Values estimated by a neural network for real and hypothetical materials (not first-principles results):

ML-r²SCAN+rVV10 gives ordered Na$_{0.5}$Li$_{1.5}$OCdSb$_2$ in P$\bar{4}$2m an E$_f$ of -0.9 eV/atom.
ML-r²SCAN predicts that the Li$_2$MnPd$_2$ (001) surface in P2$_1$/m has a surface energy σ of 1.0 J m⁻².
ML-r²SCAN gives Al$_{32}$Ge$_5$Na$_5$ in P4$_2$/n a plasma frequency of 4.2 eV.
ML-r²SCAN predicts that Ge$_{38}$Se$_{36}$In$_{26}$ glass (remark: a learned potential made the glass) has a static relative permittivity of 26.
ML-r²SCAN predicts that the CaHfPt$_2$ (111) surface in Fm$\bar{3}$m has a work function of 2.6 eV.
ML-r²SCAN gives In$_6$MgRh$_3$ in P2$_1$/m a shear modulus of 31 GPa.
ML-r²SCAN predicts that GdLiS$_2$ in R$\bar{3}$m has a bulk modulus of 49 GPa.
ML-r²SCAN predicts that Ba$_2$BiSn$_2$ in Cmmm has a plasma frequency of 3.1 eV.